Estimated by a model fitted to DFT

According to estimated HSE06, a vacant Ga site beside the Ga vacancy in wurtzite GaN (remark: shallow levels aren't counted) has a transition level above valence band (-1/-2) of 1.7 eV.